Estimated by a model fitted to DFT

| formula | functional | remark | work of separation [J/m2] |
|---|---|---|---|
| NiTe2 (0001) [P-3m1]/YN (100) [Fm-3m] | ML-estimated r²SCAN+rVV10 | this method failed a lab check: work of separation | 0.8 |
| P63/mmc Zr(0001) on Fm-3m ZrN(100) | ML-estimated r²SCAN+rVV10 | - | 3 |
| CoGa3 (111) [P42/mnm]/Sn2S3 (001) [Pnma] | ML-estimated r²SCAN+rVV10 | this method failed a lab check: work of separation | 0.6 |
| La (001) bonded to Si-terminated Mo3Si (110) | ML-estimated r²SCAN+rVV10 | this method has passed no lab check, and failed one on pairs that react | 2.8 |
| La3TaO7 (100) [Cmcm]/CaMoO4 (001) [I41/a] | ML-estimated r²SCAN+rVV10 | - | 0.7 |
| P63/mmc BaAgP(0001) on Fm-3m Na2Te(111) | ML-estimated r²SCAN+rVV10 | - | 0.9 |
| Mo2C (101) [Pbcn]/Pt6Si5 (001) [P21/m] | ML-estimated r²SCAN+rVV10 | - | 4 |
| Pt3Te4 (0001) [R-3m]/TaN (100) [Fm-3m] | ML-estimated r²SCAN+rVV10 | - | 1.2 |